These calculated values have been blurred a little, so none is exact.

As for a Cl_Te-H_i pair in sphalerite-type cadmium(II) telluride, the pair binding energy (positive = bound) for neutral pair from neutral constituents with approximate hybrid DFT (HSE06) comes out at 1.95 eV.
According to approximate DFT (r2SCAN), the E_m along [1 0 0] for Ti-vacancy-assisted migration of Ti-site W in anatase titanium(IV) oxide (I4_1/amd, 2- charge state) equals about 2.5 eV.
The Schottky barrier to the valence band that approximate r2SCAN with HSE06 band edges assigns to V3Rh on ZnO(10-10) (remark: this method failed its lab check) is about 2.43 eV.
Using approximate HSE06+SOC, we find that the ΔΦ_Bn for the B_Si defect coordinated to 1 Ti and 4 Si at site 4 in plane 2 of Si/a-Ti0.50Si0.50 junction sample 7 is 0.14 eV.
As for a Ga_Sn-H_i pair in romarchite (tin(II) oxide), the pair binding energy (positive = bound) for neutral pair from neutral constituents with approximate hybrid DFT (HSE06) comes out at about 2.11 eV.
For the pair binding energy (positive = bound) for (Cl_O-O_i) (q = -1) from Cl_O (q = +1) + O_i (q = -2) of a Cl_O-O_i pair in alpha-aluminum(III) oxide, approximate hybrid DFT (HSE06) yields about 1.8 eV.
If you need the trap level E_t − E_v (-/2-) for a C_O-La_Al pair in α-aluminum(III) oxide (R-3c) (remark: C_O–La_Al(-2) has rearranged away from the named sites), approximate DFT (r2SCAN) gives 4.40 eV.
Note that the approximate HSE06+SOC valence band discontinuity ΔE_v (positive if higher in the first layer) for the junction between GaAs and AlAs0.875Sb0.125 grown on AlAs0.875Sb0.125(001) is about 0.42 eV.
For a Ga_Hf-Sc_Hf pair in ordered Hf0.5Zr0.5O2 (Pc, an ordered alloy) (remark: the host may rearrange around Ga_Hf–Sc_Hf(0)), approximate hybrid DFT (HSE06) gives the metastable trap depth E_c − E_t (0/-) as about 3.65 eV.
Density functional theory with approximate HSE06 (Ansatz, unrelaxed) puts the E_seg (bulk → site) for As substituting for Ge in the film of an amorphous Ti0.50(Si,Ge)0.50 contact on Si0.5Ge0.5 (site 3, 1 Ti and 3 Ge neighbors, sample 11) at about -1.26 eV.
For a vacancy of Mg next to a vacancy of Mg in MgO (Fm-3m) (remark: the host may rearrange around v_Mg–v_Mg(+1); a lower state of v_Mg–v_Mg(+1) may be missing), the pair binding energy (positive = bound) for (Va_Mg-Va_Mg) (q = +1) from Va_Mg (q = 0) + Va_Mg (q = +1) expected from approximate DFT (r2SCAN) is about 0.10 eV.
For an interstitial Li atom at the Si0.5Ge0.5-on-Ge(001) interface (1.55×10¹⁴ per cm²) (remark: the alloy is an ordered stand-in), the approximate hybrid DFT (HSE06) ΔE (main interface site → interstitial site in bulk Si0.5Ge0.5) is -0.07 eV.
Estimated Schottky barrier to the conduction band for a film of VCo2Ga on c-BN(001) (remark: this method failed its lab check) (approximate r2SCAN with HSE06 band edges): 2.32 eV.
The approximate r2SCAN with HSE06 band edges functional places the Schottky barrier to the conduction band for a film of V3Si on Si(001), with Ca segregation (remark: this method failed its lab check) at about 0.27 eV.
